Estimated by a model fitted to DFT

Compound; Functional; Remark; Work of separation W_sep [J/m2]
film of monoclinic ZrTe3(10-1) on C15 NdPt2(110); ML-predicted r²SCAN+rVV10; -; 1.88
film of bcc V(110) on rhombohedral Ba3Nb2O8(0001); ML-predicted r²SCAN+rVV10; this method failed a lab check: work of separation; 0.35